Approximate values: calculated results with some random noise added.

The approximate HSE06 hybrid DFT value of the E_bind (energy cost of separating the pair) for neutral pair from neutral constituents for La on Hf's site next to Y on Hf's site in HfZrO4 (Pc, an ordered alloy) is 1.2 eV.
Our approximate HSE06 hybrid DFT estimate of the segregation energy from bulk Al₀.₅Ga₀.₅As for the Bi-on-As substitutional defect at the interface of Al₀.₅Ga₀.₅As on (001)-oriented GaAs (1.56×10¹⁴ per cm²) is about -0.13 eV.
Going by approximate r2SCAN+rVV10 with HSE06 band edges, the electron barrier from the substrate into the film for CsCl-type TlCl(110)/trigonal SrMg₂As₂(0001) should be about -1.5 eV.
For the KNbO₃/KNbₓSb₁₋ₓO₃ (x = 0.5) heterojunction on KNb₀.₅Sb₀.₅O₃(001), the approximate dielectric-dependent hybrid+SOC hole barrier from the first layer into the second layer is about 0.3 eV.
The E_bind (energy cost of separating the pair) for neutral pair from neutral constituents for Mg on Ga's site next to Te on P's site in zinc-blende GaP (F-43m), according to approximate HSE06 hybrid DFT, is about 3.1 eV.
For a titanium atom occupying a zirconium lattice site next to a silicon atom occupying a zirconium lattice site in monoclinic zirconia (remark: some electrons of Si_Zr–Ti_Zr(-3) may be the host's own; some electrons of Si_Zr(-2) may be the host's own), the E_bind (energy cost of separating the pair) for Si_Zr′′ + Ti_Zr′ ⇌ (Si_Zr-Ti_Zr)′′′ at the approximate r2SCAN meta-GGA level of theory is 0.0 eV.
Evaluating the hole barrier from the bottom layer into the top layer for monolayer PtSeTe stacked on monolayer HfSe₂ (remark: unreliable, as it has next to no gap; this method failed a lab check: barrier for holes) with approximate r2SCAN+rVV10 with HSE06 band edges gives -1.44 eV.
Density functional theory with approximate r2SCAN meta-GGA puts the migration energy for two-dimensional diffusion in the (0 0 1) plane for Ni migration by the interstitial mechanism in InGaAs2 (P-4m2, ordered zinc-blende, charge +1, unpaired electrons: 1) (remark: The search reached its limit of time before it had tried every likely hop, so a lower path is likelier than usual) at 0.6 eV.
For a system consisting of the hydrogen interstitial in monoclinic hafnium oxide, the approximate PBE0 (1+/1−) defect level above the top of the valence band is 4.24 eV.
We consider In for Si in the film (site 10, with 5 Ti and 3 Si as neighbours) at a contact of amorphous Ti0.50Si0.50 on Si, wide sample 6, for which the approximate HSE06 (Ansatz, unrelaxed, spin orbit: False) change in electron barrier height (ΔΦB,n) is about -0.07 eV.
The entry for P4bm Ba2TiSi2O8(100) on P3121 AlAsO4(0001) records the approximate r2SCAN+rVV10 with HSE06 band edges hole barrier from the film into the substrate as about 0.2 eV.
Estimated Em (3D) for Vac_Se-mediated Cl_Se diffusion in zinc selenide (+3 charge state) (remark: The guest and the vacancy have formal charges of one sign, so they may repel, and be kept together only by the definition) (approximate r2SCAN meta-GGA): 0.86 eV.
The metastable (1−/2−) defect level above the top of the valence band obtained with approximate HSE06 hybrid DFT for the hydrogen interstitial next to a fluorine atom occupying an oxygen lattice site in alpha-quartz silica (No. 154) is 6.2 eV.
The electron barrier from the bottom layer into the top layer for monolayer InSe stacked on monolayer PbBi₂Te₄, according to approximate r2SCAN+rVV10 with HSE06 band edges, is about 0.69 eV.
Question: For monolayer LaOI stacked on monolayer HfSe₃, what is the electron barrier from the bottom layer into the top layer in approximate r2SCAN+rVV10 with HSE06 band edges? Answer: 2.2 eV.
Estimated (1+/1−) defect level above the top of the valence band for the lithium interstitial next to a silicon atom occupying a hafnium lattice site in monoclinic hafnium oxide (No. 14) (approximate HSE06 hybrid DFT): 4.27 eV.
